Estimated by a model fitted to DFT

Pm-3n Nb3Sn(100) on P6/mmm YGa2(0001) by ML-predicted r2SCAN+rVV10 => ideal work of separation (W_sep) 2.9 J/m^2
NbPd3(001) grown on SrZnF4(001) by ML-predicted r2SCAN+rVV10 (remark: this method failed a lab check: work of separation) => ideal work of separation (W_sep) 1.8 J/m^2
Ir(111) on Ni2Si(101) (Co2Si structure) by ML-predicted r2SCAN+rVV10 (remark: this method has passed no lab check, and failed one on pairs that react) => separation work 4.6 J/m^2
LuPd(100) grown on GaO2H(100) by ML-predicted r2SCAN+rVV10 (remark: this method failed a lab check: work of separation) => ideal work of separation (W_sep) 2.3 J/m^2
RuAl(110) on SiO2(001) (α-cristobalite structure) by ML-predicted r2SCAN+rVV10 (remark: this method failed a lab check: a work of adhesion's change between two substrates) => separation work 1.9 J/m^2
SrIn2P2(0001) grown on CaSb2O6(10-11) by ML-predicted r2SCAN+rVV10 => ideal work of separation (W_sep) 1.7 J/m^2
LaCuO3(01-12) grown on Zr5Al3C(10-10) by ML-predicted r2SCAN+rVV10 => ideal work of separation (W_sep) 7.3 J/m^2
Ba2ZnN2(101) grown on ThO2(111) by ML-predicted r2SCAN+rVV10 => ideal work of separation (W_sep) 0.4 J/m^2
Ta2Se3(10-1) grown on VP(10-10) by ML-predicted r2SCAN+rVV10 => ideal work of separation (W_sep) 0.5 J/m^2
Pmmn Ag3Sn(100) on R-3m CuInO2(01-12) by ML-predicted r2SCAN+rVV10 (remark: this method failed a lab check: work of separation) => ideal work of separation (W_sep) 1 J/m^2
Cu3Au(111) grown on Ta5N6(0001) by ML-predicted r2SCAN+rVV10 => ideal work of separation (W_sep) 2.7 J/m^2
Pm-3m AuZn(111) on R-3c LaCuO3(01-12) by ML-predicted r2SCAN+rVV10 => ideal work of separation (W_sep) 3.5 J/m^2
LaZn5(0001) grown on WB2(0001) by ML-predicted r2SCAN+rVV10 => ideal work of separation (W_sep) 4.2 J/m^2
CoAl(110) on top of Ca-terminated CaZrO3(010) by ML-predicted r2SCAN+rVV10 (remark: this method failed a lab check: a work of adhesion's change between two substrates) => separation work 1 J/m^2
Ir4Si5(001) grown on cubic CdSe(110) by ML-predicted r2SCAN+rVV10 (remark: this method failed a lab check: work of separation) => ideal work of separation (W_sep) 1.2 J/m^2
CoPt(001) grown on Sr4As2O(101) by ML-predicted r2SCAN+rVV10 (remark: this method failed a lab check: work of separation) => ideal work of separation (W_sep) 1.9 J/m^2
TiAl(110) grown on Ag(111) by ML-predicted r2SCAN+rVV10 => ideal work of separation (W_sep) 2.4 J/m^2
Ni(001) on YVO4(100) (zircon structure) by ML-predicted r2SCAN+rVV10 (remark: this method failed a lab check: a work of adhesion's change between two substrates) => separation work 1.2 J/m^2
WTe2(001) grown on Ag(100) by ML-predicted r2SCAN+rVV10 => ideal work of separation (W_sep) 0.9 J/m^2
Mn2Au(103) grown on Ru4Si3(001) by ML-predicted r2SCAN+rVV10 => ideal work of separation (W_sep) 3.5 J/m^2
PtSn(10-10) grown on InPO4(011) by ML-predicted r2SCAN+rVV10 (remark: this method failed a lab check: work of separation) => ideal work of separation (W_sep) 0.8 J/m^2
Sr3P2O8(0001) grown on CdTe(111)B by ML-predicted r2SCAN+rVV10 => ideal work of separation (W_sep) 0.5 J/m^2
Ca2Pt3O8(0001) grown on BP(111)B by ML-predicted r2SCAN+rVV10 => ideal work of separation (W_sep) 2.3 J/m^2
LaSF(101) grown on PdP2O6(210) by ML-predicted r2SCAN+rVV10 => ideal work of separation (W_sep) 2.1 J/m^2
I4/mmm Gd2BiO2(001) on Cmcm ScGe2(001) by ML-predicted r2SCAN+rVV10 => ideal work of separation (W_sep) 2.1 J/m^2
P4/nmm TaMoN(001) on P42/ncm AuI(001) by ML-predicted r2SCAN+rVV10 (remark: this method failed a lab check: work of separation) => ideal work of separation (W_sep) 0.6 J/m^2
P63/mmc MoSe2(0001) on Pm-3m KMgH3(100) by ML-predicted r2SCAN+rVV10 => ideal work of separation (W_sep) 0.2 J/m^2
Si(100) grown on ZnGeN2(100) by ML-predicted r2SCAN+rVV10 => ideal work of separation (W_sep) 2.5 J/m^2
Pd3P2S8(0001) grown on cubic C(111) by ML-predicted r2SCAN+rVV10 => ideal work of separation (W_sep) 0.9 J/m^2
Ce(001) on top of Ta-terminated tungsten carbide-structured TaN(0001) by ML-predicted r2SCAN+rVV10 (remark: this method has passed no lab check, and failed one on pairs that react) => separation work 3.5 J/m^2
Cmcm BaPd(010) on P6/mmm SrPd5(10-10) by ML-predicted r2SCAN+rVV10 => ideal work of separation (W_sep) 2.2 J/m^2
Rh(111) on top of MgTiO3(10−14) by ML-predicted r2SCAN+rVV10 (remark: this method failed a lab check: a work of adhesion's change between two substrates) => separation work 1.2 J/m^2